Surrogate-model predictions

Calculations on Zn substituting for Ga and the Cd_Zn substitutional defect side by side in crystalline InGaZnO4, with Ga and Zn ordered in rows with ML-HSE06 yield a fixed-charge binding energy (q = +1) of 0.12 eV.

With surrogate r2SCAN, we obtain for interstitial O atoms in the -2 charge state in SiC (F-43m) (3C) an energy barrier for diffusion (excluding formation) of 2.89 eV.

Calculations on the Be_Hf-Ti_Hf complex in HfZrO4 (Pc) (an ordered alloy) with estimated HSE06 (remark: shallow levels aren't counted) yield a CBM-referenced depth of ε(-2/-3) of 1.47 eV.

With ML-predicted HSE06, we obtain for an extra, interstitial Cu atom paired with an extra, interstitial Li atom in β-Ga2O3 (C2/m) a binding energy (positive if they attract) (Cu_i(+1) + Li_i(+1) → Cu_i–Li_i(+2)) of -0.11 eV.

Calculations on a native Ga interstitial next to a vanadium interstitial in wurtzite GaN (No. 186) with ML-estimated HSE06 (remark: shallow levels aren't counted) yield a transition level above valence band (+1/0) of 2.88 eV.

With estimated r2SCAN, we obtain for Co(i) with charge 0 in bixbyite Y2O3 a migration enthalpy of 0.79 eV.

Calculations on the C_Hf-Mo_Hf pair in monoclinic HfO2 (P21/c) with estimated HSE06 yield a binding energy (positive if they attract) (between neutral defects) of 0.46 eV.

Calculations on Si on Al's site next to Y on Al's site in theta-Al2O3 with ML-HSE06 yield an energy released by the reaction Si_Al(+1) + Y_Al(0) → Si_Al–Y_Al(+1) of 0.14 eV.

With estimated HSE06, we obtain for a nearest-neighbor pair of substitutional C on the La sublattice and substitutional Al on the La sublattice in hexagonal La2O3 a binding energy (positive if they attract) (Al_La(+1) + C_La(+3) → Al_La–C_La(+4)) of 0.51 eV.

With ML-predicted HSE06, we obtain for an extra Co atom between lattice sites and substitutional Si on the Zn site side by side in wurtzite ZnO (P63mc) a binding energy of the +4 complex of -1.81 eV.

With estimated HSE06, we obtain for Re_Ti with a neighbouring V_Ti in charge state -1 in TiO2 (anatase) a migration energy of 2.87 eV.

With ML-estimated HSE06, we obtain for a complex of Ca substituting for Ti and a Zr_Sr substitution in tetragonal SrTiO3 a binding energy in the neutral charge state of 5.31 eV.